Estimated by a model fitted to DFT

compound	method	remark	work of separation [J/m²]
tetragonal Hf3Ge2 (100)/body-centered cubic Mo (100) stack	ML-estimated r2SCAN+rVV10	-	4.55
cubic ScPt3 (111)/cubic ZnS (110) stack	ML-estimated r2SCAN+rVV10	this method failed a lab check: work of separation	1.45
cubic HoTl (100)/hexagonal Pm (0001) stack	ML-estimated r2SCAN+rVV10	-	2.25
body-centered cubic W (100)/tetragonal CaHCl (001) stack	ML-estimated r2SCAN+rVV10	this method failed a lab check: work of separation	0.58
hexagonal Sm (0001)/rhombohedral RbTbSe2 (11-20) stack	ML-estimated r2SCAN+rVV10	this method failed a lab check: work of separation	1.41
tetragonal Ni2B (101)/CuAu-type NbIr (101) stack	ML-estimated r2SCAN+rVV10	-	4.54
cubic ErSb (100)/cubic PbS (110) stack	ML-estimated r2SCAN+rVV10	this method failed a lab check: work of separation	0.72
Pm-3m RbCaF3(100) on F-43m HfPdSn(100)	ML-estimated r2SCAN+rVV10	-	0.94
antifluorite Rh2P (111)/A15 Nb3Te (111) stack	ML-estimated r2SCAN+rVV10	-	3.67
cubic YZn (100)/B2 YbIn (100) stack	ML-estimated r2SCAN+rVV10	-	2.48
hexagonal AlN (10-10)/tetragonal Na2HgO2 (001) stack	ML-estimated r2SCAN+rVV10	-	1.06
Cmcm ZrTe5(010) on P6/mmm YSi2(10-11)	ML-estimated r2SCAN+rVV10	-	0.46
cubic TiRu (111)/orthorhombic CoGe2 (201) stack	ML-estimated r2SCAN+rVV10	-	3.86
orthorhombic PtSi (011)/tetragonal Nb21S8 (100) stack	ML-estimated r2SCAN+rVV10	-	3.08
cubic Nb3Ge (100)/cubic Mo3Ga (111) stack	ML-estimated r2SCAN+rVV10	-	4.68
Mg (0001)/TiSi2 (010) (C49 structure) interface	ML-estimated r2SCAN+rVV10	this method has passed no lab check, and failed one on pairs that react	1.82